Approximate values from a learned model for known or invented materials (not simulated directly).

crystal	space group	method	index of refraction for c-polarized light (589 nm)
AgMoF6	P4_2/mcm	ML-r²SCAN+U shifted to the HSE06 gap	1.77
Sr3CrSi3Ru2O18	P-31c	ML-r²SCAN shifted to the HSE06 gap	2.45
Cs3NaI4	I4/mmm	ML-r²SCAN+rVV10 shifted to the HSE06 gap	1.78
Cs2Hf2NpH4S6	C2/c	ML-r²SCAN+rVV10 shifted to the HSE06 gap	2.33
CaBiS2I	Cmcm	ML-r²SCAN shifted to the HSE06 gap+SOC	3.21
KAg2I2Cl	Cmc21	ML-r²SCAN+rVV10 shifted to the HSE06 gap	2.01
Tl2CdSiS4	I-42m	ML-r²SCAN+rVV10 shifted to the HSE06 gap	2.95
CsSmGeSe4	P2_12_12_1	ML-r²SCAN+rVV10 shifted to the HSE06 gap	2.49
K2ZnAs2O7	P4_2/mnm	ML-r²SCAN shifted to the HSE06 gap	1.66
Y2H4S	R-3m	ML-r²SCAN shifted to the HSE06 gap	2.78
niobium dioxyfluoride	C2/c	ML-r²SCAN shifted to the HSE06 gap+SOC	2.21
I6H16Cl4N2Pb	P2_1/c	ML-r²SCAN+rVV10 shifted to the HSE06 gap	2.08
K3AgAs2O7	C222_1	ML-r²SCAN shifted to the HSE06 gap	1.70
CsK3Rb4Ga8H32	C2	ML-r²SCAN shifted to the HSE06 gap	1.67
YScSe3	R3c	ML-r²SCAN+rVV10 shifted to the HSE06 gap	2.97
La5Nb3O15	P-3m1	ML-r²SCAN+rVV10 shifted to the HSE06 gap	2.16